formula; symmetry; method; shear modulus of elasticity [GPa]
MgZnGa2Ag2Te6; Cm; ML-r2SCAN+rVV10; 16.4